Provenance: each value below was estimated by a machine-learned model emulating the named method, and none was calculated or measured. Some random noise has been added.

The ML-predicted DFT-HSE06 data give the cluster binding energy (isolated neutral vacancy and dopants minus the neutral cluster) for a monovacancy with one Zn and three Se substituted in its first shell in silicon-I as 10.2 eV.
Next is a vacant site bordered by three P in substitutional positions in diamond cubic Si (Fd-3m) with vanadium at an interstitial site attached, where ML-predicted DFT-HSE06 puts the attachment energy (one extra neutral interstitial joining a neutral cluster, positive if bound) at 2.8 eV.
At the ML-predicted DFT-HSE06 level, the E_bind for neutral pair from neutral constituents (> 0 is attractive) for the (In_{Si} + Fe_{Si}) complex in zinc-blende SiGe (F-43m, cubic, alloy with ordered site occupancy) is 0.92 eV.
When the iron-niobium pair (Fe_{Si}–Nb_{i}) in zinc-blende SiGe (F-43m, alloy with ordered site occupancy) is treated with ML-predicted DFT-HSE06, the pair binding energy (neutral defects, positive = bound) is 2.35 eV.
For a Pt–Cu defect pair (Pt_i–Cu_i) in diamond-cubic Ge, ML-predicted DFT-HSE06 gives the binding energy (positive means attraction) for neutral defects as 1.0 eV.
For the binding energy Eb (neutral defects, isolated defects minus complex) of a W–Br defect pair (W_i–Br_Ge) in α-germanium, ML-predicted DFT-HSE06 yields about 1.92 eV.
The short answer is that the ML-predicted DFT-HSE06 binding energy for neutral defects (> 0 is attractive) for the H interstitial complexed with the Zn interstitial (H_i–Zn_i) in Ge is about 1.5 eV.
The ML-predicted DFT-HSE06 functional places the pairing energy (neutral defects, > 0 is attractive) for a Hf interstitial adjacent to substitutional Ti (Hf_i–Ti_Ge) in Ge at 1.35 eV.
For the pair binding energy (neutral defects, positive = bound) of a C$_{Si}$-Zn$_{Si}$ pair in zinc-blende SiGe (F-43m, ordered alloy phase), ML-predicted DFT-HSE06 yields 0.12 eV.
ML-predicted DFT-HSE06 binding energy (positive if bound) for neutral pair from neutral constituents for the boron-molybdenum pair (B(Si)–Mo(Si)) in diamond cubic silicon (Fd3̄m): 0.89 eV.
If ML-predicted DFT-HSE06 is used for the complex formed by Au on the Si site and La on the Ge site in zincblende SiGe (chemically ordered alloy), the resulting binding energy (positive if they attract) (between neutral defects) is about 1.9 eV.
The ML-predicted DFT-HSE06 number for the binding energy (positive if they attract) (between neutral defects) of a defect pair of substitutional Hf on the Ge site and F at an interstitial site in zinc-blende Si0.5Ge0.5 (long-range-ordered alloy) is about 1.8 eV.
For a system consisting of a dopant-vacancy complex of composition SeGe3V in diamond cubic Si (Fd-3m), the ML-predicted DFT-HSE06 cluster binding energy (isolated neutral vacancy and dopants minus the neutral cluster) is 3.98 eV.
In the case of a dopant-vacancy complex of composition Be3SnV in diamond-cubic Ge (Fd-3m), the total binding energy (fully separated minus clustered, neutral charge states throughout) from ML-predicted DFT-HSE06 is 2.51 eV.
Estimated stepwise interstitial binding energy for the complex formed when one Pd atom in an interstitial position joins the dopant-decorated vacancy SiV in germanium (Ge) (remark: all defects neutral) (ML-predicted DFT-HSE06): 3.9 eV.
